Machine-learning estimates, not calculations

{"formula": "monoclinic HfO2", "sg": "P21/c", "case": "one As atom in place of a host Hf atom immediately neighbouring a single Ca atom replacing Hf", "xc": "ML-estimated HSE06", "remark": "shallow levels aren't counted", "ε(-1/-3) referenced to the valence band edge [eV]": 3.74}